Machine-learning estimates, not calculations

crystal & functional & remark & result \\
\hline
Pnma BaI2(100) on Cmce Ta3I7(001) & surrogate r²SCAN+rVV10 & - & work per unit area to separate the interface into two free surfaces 0.27 J/m^2 \\
rhombohedral LiPb(10-11) grown on cubic HoTl(111) & surrogate r²SCAN+rVV10 & - & work per unit area to separate the interface into two free surfaces 1.5 J/m^2 \\
Rh(111) bonded to BaO-ended BaSnO₃(001) (cubic perovskite structure) & surrogate r²SCAN+rVV10 & this method failed a lab check: a work of adhesion's change between two substrates & reversible work per unit area to separate the interface into two free surfaces 0.93 J/m^2 \\
cubic V₃Ge(110) grown on trirutile Bi₂MgO₆(110) & surrogate r²SCAN+rVV10 & this method failed a lab check: work of separation & work per unit area to separate the interface into two free surfaces 7.19 J/m^2 \\
hexagonal Ti₃Se₄(10-10) grown on cubic FeNi₃(110) & surrogate r²SCAN+rVV10 & - & work per unit area to separate the interface into two free surfaces 2.41 J/m^2 \\
cubic Ca(111) grown on rhombohedral NaYS₂(0001) & surrogate r²SCAN+rVV10 & this method failed a lab check: work of separation & work per unit area to separate the interface into two free surfaces 0.6 J/m^2 \\
bcc K(100) grown on pyrochlore Bi₂Ru₂O₇(100) & surrogate r²SCAN+rVV10 & - & work per unit area to separate the interface into two free surfaces 2.06 J/m^2 \\
Pm-3m YbIn(110) on Fm-3m Ir2P(100) & surrogate r²SCAN+rVV10 & - & work per unit area to separate the interface into two free surfaces 3.72 J/m^2 \\